Rough figures, taken from calculations and perturbed at random.

Evaluating the (+/0) charge transition level above the VBM for a pair made of substitutional carbon and substitutional bismuth (CGe–BiGe) in diamond-cubic Ge (Fd-3m) with approximate r2SCAN gives about 0.21 eV.
The approximate PBE0 functional places the (0/2-) charge transition level above the VBM for a pair made of a lanthanum substitutional on hafnium and an aluminum substitutional on hafnium (LaHf–AlHf) in monoclinic HfO2 (P2_1/c) (remark: the host may rearrange around Al_Hf–La_Hf(0)) at 2.0 eV.
The table lists the approximate PBE0 (0/2-) charge transition level above the VBM for Sc on Hf's site next to interstitial H in monoclinic HfO2 (P21/c) as about 5.27 eV.
For a system consisting of a pair made of interstitial hydrogen and an iron substitutional on gallium (H(i)–Fe(Ga)) in monoclinic Ga2O3, the approximate HSE06 (+/0) charge transition level above the VBM is 2.88 eV.
Method: approximate r2SCAN; property: (2+/0) charge transition level above the VBM; structure: a pair made of a lanthanum substitutional on hafnium and a lanthanum substitutional on hafnium (LaHf–LaHf) in ordered Hf0.5Zr0.5O2 (Pc, ordered alloy phase) (remark: the host may rearrange around La_Hf–La_Hf(+2); the host may rearrange around La_Hf–La_Hf(0); La_Hf–La_Hf can rearrange into a lower defect); value: 0.0 eV.
Approximate PBE0 (4+/2+) charge transition level above the VBM for a pair made of a nitrogen substitutional on oxygen and a hafnium substitutional on aluminum (NO–HfAl) in rhombohedral perovskite LaAlO3 (remark: Hf_Al–N_O(+4) has rearranged away from the named sites; Hf_Al–N_O(+4) may not be converged): 0.7 eV.
The approximate PBE0 value of the (5-/6-) charge transition level above the VBM for N on O's site next to Ta on Hf's site in HfO2 (Pca21) (remark: some electrons of N_O–Ta_Hf(-5) may be the host's own; N_O–Ta_Hf(-5) may not be converged; some electrons of N_O–Ta_Hf(-6) may be the host's own; N_O–Ta_Hf(-6) may not be converged) is about 6.71 eV.
When a pair made of a scandium substitutional on aluminum and a sulfur substitutional on nitrogen (ScAl–SN) in wurtzite AlN (remark: at or just beyond a band edge in HSE06) is treated with approximate r2SCAN, the (0/-) charge transition level above the VBM is about 4.59 eV.
If you need the (+/0) charge transition level above the VBM for a pair made of interstitial copper and a strontium substitutional on hafnium (Cu(i)–Sr(Hf)) in baddeleyite-type HfO2, approximate r2SCAN gives 1.0 eV.
System: a pair made of interstitial fluorine and a germanium substitutional on zirconium (F(i)–Ge(Zr)) in monoclinic ZrO2 (remark: Ge_Zr–F_i can rearrange into a lower defect); functional: approximate r2SCAN; (-/3-) charge transition level above the VBM: 3.6 eV.
Turning to a pair made of a hafnium substitutional on silicon and an aluminum substitutional on silicon (HfSi–AlSi) in beta-Si3N4 (remark: some electrons of Al_Si–Hf_Si(-2) may be the host's own), the approximate r2SCAN (-/2-) charge transition level above the VBM amounts to 4.25 eV.
For the (+/0) charge transition level above the VBM for a pair made of a rhenium substitutional on tungsten and an oxygen substitutional on sulfur (ReW–OS) in 2H-WS2, the approximate r2SCAN value is about 0.55 eV.
Density functional theory with approximate HSE06 puts the (3+/+) charge transition level above the VBM for a pair made of a carbon substitutional on gallium and an arsenic substitutional on nitrogen (CGa–AsN) in wurtzite GaN (remark: As_N–C_Ga(+1) can rearrange into a lower defect; As_N–C_Ga can rearrange into a lower defect) at 0.50 eV.
For a vacancy of Si next to a vacancy of Si in diamond cubic Si (Fd-3m), the (0/-) charge transition level above the VBM at the approximate HSE06 level of theory is about 0.9 eV.
In approximate r2SCAN, the (+/0) charge transition level above the VBM associated with a pair made of substitutional bismuth and substitutional bismuth (BiSi–BiSi) in diamond cubic Si (Fd-3m) is 0.9 eV.
We report the approximate PBE0 (-/2-) charge transition level above the VBM for a pair made of a tantalum substitutional on zirconium and an aluminum substitutional on zirconium (TaZr–AlZr) in monoclinic ZrO2 (remark: at or just beyond a band edge in HSE06) as 6.10 eV.
